# Neural-network predictions

We ran ML-r2SCAN with HSE06 band edges on the point defect O<sub>i</sub> in Ca2 La1 O6 Ta1 [P2<sub>1</sub>, #4] (remark: further charges may be stable) and found that its (+/0) CTL above the VBM is 0.97 eV.

We ran ML-r2SCAN+D4 on the (11-20) surface of C48 Cr47 S1 [P-62m, #189] and found that its surface energy γ is 3.33 J/m2.

When PtCoO<sub>2</sub> (01-12) on top of BiNbO<sub>4</sub> (100) is calculated with ML-r2SCAN+rVV10 (remark: this method failed a lab check), the work of separation W<sub>sep</sub> is 1.20 J/m2.

When LiClO<sub>4</sub>·H<sub>2</sub>O [C2/c, #15] is calculated with ML-DFT (r2SCAN), the static relative permittivity is 5.88.

We ran ML-DFT (PBEsol) on Zr3Ta3Ti4Ru2 [Cm] and found that its predicted band gap E<sub>g</sub> is 0.00 eV.

When the (111) surface of TiAlZn4Ni5Rh [P4/mmm] is calculated with ML-DFT (PBEsol), the work function Φ is 4.51 eV.

When the point defect F<sub>S</sub> in Cd4 S5 Zn1 [R3m, #160] is calculated with ML-r2SCAN with HSE06 band edges (remark: further charges may be stable), the (0/-) CTL above the VBM is 2.08 eV.

We ran ML-DFT (r2SCAN) on the (131) surface of Ag1 Au3 Ba1 [Cmcm, #63] and found that its work function Φ is 3.50 eV.

When Sb-site vanadium in Rh1 Sb1 Zr1 [F-43m, #216] is calculated with ML-hybrid DFT (HSE06) (remark: further charges may be stable), the (0/-) CTL above the VBM is 0.42 eV.

When ZrO<sub>2</sub> covered by crystalline MoScN<sub>2</sub> is calculated with ML-DFT (r2SCAN) (remark: a learned potential made the glass; this method failed a lab check), the effective work function is 3.66 eV.

When Al3 As6 Ca1 Ga3 [P222, #16] is calculated with ML-hybrid DFT (HSE06), the predicted band gap E<sub>g</sub> is 1.10 eV.

We ran ML-DFT (r2SCAN) on the (10-1) surface of As8 B15 P8 Tl1 [C2, #5] and found that its surface energy γ is 1.33 J/m2.